Task: estimate the ML-DFT-HSE06 result for Be₂SiO₄ (beryllium silicate) (space group #121).
Answer: electronic dielectric constant 2.74

Task: estimate the ML-DFT-r2SCAN result for Sr₃Al(BO₃)₃ (space group #148).
Answer: electronic dielectric constant 2.99

Task: estimate the ML-DFT-HSE06 result for YLaO₃ (space group #194).
Answer: electronic dielectric constant 3.73

Task: estimate the ML-DFT-r2SCAN result for ordered MgTe₀.₂₅Se₀.₅S₀.₂₅ (space group #121).
Answer: electronic dielectric constant 4.40

Task: estimate the ML-DFT-HSE06 result for MoV2O6 (space group Cm).
Answer: electronic dielectric constant 6.01

Q: What does ML-DFT-r2SCAN give for Rb₂NaCa₈Te₂O₂₂ (space group #14)?
A: The electronic dielectric constant is 3.49.

Q: What does ML-DFT-r2SCAN give for Mg2GaRhO5 (space group Cmc21)?
A: The electronic dielectric constant is 4.66.

Task: estimate the ML-DFT-HSE06 result for Si₂ON₂ (disilicon dinitride oxide) (space group #139).
Answer: electronic dielectric constant 3.05

Q: What does ML-DFT-r2SCAN give for BaGa₂GeTe₅ (space group #120)?
A: The r2SCAN high-frequency relative permittivity is 10.1.

Task: estimate the ML-DFT-r2SCAN result for KFeO₂ (potassium ferrite) (space group #61).
Answer: electronic dielectric constant 3.65

Q: What does ML-DFT-r2SCAN give for Ta₂NbAlFe₂PtO₁₄ (space group #2)?
A: The r2SCAN high-frequency relative permittivity is 6.46.

Q: What does ML-r²SCAN and r²SCAN+rVV10 give for Sn₄SeBr₆ (space group #8)?
A: The electronic dielectric constant is 6.38.